Machine-learning estimates for known or invented materials

glassy gallium-tellurium (8 at.% Ga and 92 at.% Te) by ML-r2SCAN with HSE06's shift (remark: a learned potential made the glass; this method failed a lab check) -> predicted Tauc bandgap Eg 0.53 eV